Task: estimate the ML-HSE result for V₂PS₁₀ (#18).
Answer: ion-clamped dielectric constant 4.80

Task: estimate the ML-HSE result for Cr₃Si₄O₁₂ (#4).
Answer: ion-clamped dielectric constant 3.14

Q: What does ML-r²SCAN give for K2Ca3SbPBr8 (I4132)?
A: The ε∞ (r2SCAN) is 3.50.

Q: What does ML-r²SCAN and r²SCAN+rVV10 give for germanium monoselenide (#36)?
A: The ion-clamped dielectric constant is 12.6.

Q: What does ML-HSE give for BaCo2(V2O7)2 (P-1)?
A: The ion-clamped dielectric constant is 4.20.

Q: What does ML-r²SCANh give for GaHIF (Aea2)?
A: The ion-clamped dielectric constant is 3.52.

Task: estimate the ML-r²SCAN result for NaLi2Tl2ScF8 (P-3m1).
Answer: ion-clamped dielectric constant 2.69

Q: What does ML-r²SCAN give for Ca₂GeS₄ (#11)?
A: The ε∞ (r2SCAN) is 5.00.

Q: What does ML-r²SCAN give for Rb2ZnF4 (I4/mmm)?
A: The ε∞ (r2SCAN) is 2.19.

Task: estimate the ML-r²SCAN result for Dy3SbO7 (Cmcm).
Answer: ion-clamped dielectric constant 3.98

Q: What does ML-r²SCAN+U and HSE06 give for Nb₂CrMg₂O₈ (#2)?
A: The ion-clamped dielectric constant is 4.24.

Task: estimate the ML-r²SCAN result for Nb₃LiS₈ (#19).
Answer: ion-clamped dielectric constant 9.6

Q: What does ML-HSE give for BiCdSrH (#129)?
A: The ion-clamped dielectric constant is 11.4.

Task: estimate the ML-HSE result for natroxalate (disodium oxalate).
Answer: ion-clamped dielectric constant 2.26

Task: estimate the ML-HSE result for CaPoO₄ (#4).
Answer: ion-clamped dielectric constant 4.37

Q: What does ML-HSE give for In₇NCl₁₂ (#164)?
A: The ion-clamped dielectric constant is 3.82.

Task: estimate the ML-r²SCAN+U and HSE06 result for Sc₂Mg₄SrRaO₁₂ (#2).
Answer: ion-clamped dielectric constant 3.35

Q: What does ML-r²SCAN give for ZrVB₂O₆ (#148)?
A: The ε∞ (r2SCAN) is 4.36.

Q: What does ML-HSE06, on the structure from r²SCAN+U give for SnMn₂O₆ (#113)?
A: The ion-clamped dielectric constant is 6.47.

Task: estimate the ML-r²SCAN result for In₂SiO₅ (#14).
Answer: ε∞ (r2SCAN) 3.57

Task: estimate the ML-HSE result for Sr3ZnAl4O10 (P-1).
Answer: ion-clamped dielectric constant 2.78

Q: What does ML-HSE give for Be8GeTeSe10 (P1)?
A: The ion-clamped dielectric constant is 6.69.

Q: What does ML-r²SCAN and r²SCAN+rVV10 give for Ge6H6TaN5 (Pmmn)?
A: The ion-clamped dielectric constant is 6.15.

Task: estimate the ML-r²SCAN result for Ca₆N₂S₃ (#167).
Answer: ion-clamped dielectric constant 5.05